Machine-learning estimates, not calculations

Sr3P2O8(0001)/Ba2PCl(01-12) was studied in estimated r2SCAN+rVV10, where its work per unit area to separate the interface into two free surfaces equals 0.65 J/m².
AuSn(0001)/PtS2(0001) was studied in estimated r2SCAN+rVV10 (remark: this method failed a lab check: work of separation), where its work per unit area to separate the interface into two free surfaces equals 0.59 J/m².
Within estimated r2SCAN+rVV10, Pd3Sn(110)/NbIr3(100) is found to have a work per unit area to separate the interface into two free surfaces of 4.43 J/m².
Within estimated r2SCAN+rVV10, Li(110)/BaGeF6(11-20) (remark: this method failed a lab check: work of separation) is found to have a work per unit area to separate the interface into two free surfaces of 2.26 J/m².
Within estimated r2SCAN+rVV10, AuSn4(010)/SnTe(100) (remark: this method failed a lab check: work of separation) is found to have a work per unit area to separate the interface into two free surfaces of 0.66 J/m².
ThN(111)/InN(0001)A was studied in estimated r2SCAN+rVV10 (remark: this method failed a lab check: work of separation), where its work per unit area to separate the interface into two free surfaces equals 3.78 J/m².
Pt2Ge(10-10)/RuGe(110) was studied in estimated r2SCAN+rVV10 (remark: this method failed a lab check: work of separation), where its work per unit area to separate the interface into two free surfaces equals 2.92 J/m².
Nb2B3(010)/ThP(100) was studied in estimated r2SCAN+rVV10, where its work per unit area to separate the interface into two free surfaces equals 2.51 J/m².
Within estimated r2SCAN+rVV10, YB6(111)/ZrTe3(001) is found to have a work per unit area to separate the interface into two free surfaces of 0.55 J/m².
Ce(111) on CaZrO3(001) (orthorhombic perovskite structure) was studied in estimated r2SCAN+rVV10 (remark: this method failed a lab check: a work of adhesion's change between two substrates), where its reversible work per unit area to separate the interface into two free surfaces equals 1.64 J/m².
P63/mmc Ti(0001) on P-3m1 TiS2(0001) was studied in estimated r2SCAN+rVV10 (remark: this method failed a lab check: work of separation), where its work per unit area to separate the interface into two free surfaces equals 3.34 J/m².
Within estimated r2SCAN+rVV10, P4/mmm MnAl(001) on Pm-3m TlBr(110) (remark: this method failed a lab check: work of separation) is found to have a work per unit area to separate the interface into two free surfaces of 0.87 J/m².